Machine-learning estimates, not calculations

Crystal; Case; Functional; Binding energy of the complex formed via As_Si(+1) + P_O(-1) → As_Si–P_O(0) [eV]
α-quartz SiO2; complex of an As atom occupying a Si site and P in place of one O atom; surrogate HSE06; 3.37